# Output of a DFT surrogate for possibly hypothetical materials (not simulated directly)

ML-HSE06 gives CaLaHOCl2 [P4/nmm] a predicted band gap of 5.0 eV.

ML-HSE06 gives ScTi2N3 [P4/nmm] a predicted band gap of 0.0 eV.

ML-HSE06 gives MgB6 [Pm-3m] a predicted band gap of 0.6 eV.

ML-HSE06 predicts that La3Sc5O12 [Ia-3d] has a predicted band gap of 5.4 eV.